ML-r2SCAN meta-GGA gives CsK₂ReO₄ in I4̄ a low-frequency dielectric constant of 8. ML-HSEsol gives ordered CdTe₀.₂₅S₀.₇₅ in P4̄3m a low-frequency dielectric constant of 9. ML-r2SCAN+U and HSE06 predicts that Cs8Li3Co4SiO16 in P1 has a low-frequency dielectric constant of 10. ML-r2SCAN+U and HSE06 predicts that Bi₅Ni₂O₁₂ in P1 has a low-frequency dielectric constant of 23. ML-r2SCAN+U and HSE06 predicts that Cs2FeF4 in I4/mmm has a low-frequency dielectric constant of 7. ML-r2SCAN+U and HSE06 predicts that triple perovskite Sr₃NiTa₂O₉ has a low-frequency dielectric constant of 35. ML-r2SCAN and r2SCAN+rVV10 predicts that MgBeSn₂As₄ in I4̄ has a low-frequency dielectric constant of 13. ML-r2SCAN+rVV10 gives Li₂ErCuBr₆ in C2 a low-frequency dielectric constant of 8. ML-r2SCAN meta-GGA predicts that Tl₄TiO₄ in P4/mbm has a low-frequency dielectric constant of 23. ML-r2SCAN and r2SCAN+rVV10 gives ZnC2S2O6F6 in R-3 a low-frequency dielectric constant of 3.8. ML-r2SCAN meta-GGA gives Ca₂AlSbO₆ in P2₁/c a low-frequency dielectric constant of 15. ML-r2SCAN+D4 gives C₈H₈N₂O₄S₂ in Cm a low-frequency dielectric constant of 4.3. ML-r2SCANh predicts that ordered TbSi₀.₅Sn₀.₅I₀.₅Cl₀.₅O₃ in P1 has a low-frequency dielectric constant of 11. ML-r2SCAN meta-GGA gives BaYAgS3 in Cmcm a low-frequency dielectric constant of 16. ML-r2SCAN and r2SCAN+rVV10 predicts that HgGaTeSe in I2₁2₁2₁ has a low-frequency dielectric constant of 17. ML-r2SCAN meta-GGA predicts that K₂Sr(SeO₃)₂ in R3̄m has a low-frequency dielectric constant of 8.